{"compound": "FrTlPdBr4", "space_group": "Pmmm, orthorhombic", "method": "ML-r2SCAN+rVV10 shifted to the HSE06 gap", "refractive index n in the crystallographic c direction at λ = 589 nm": 2.0}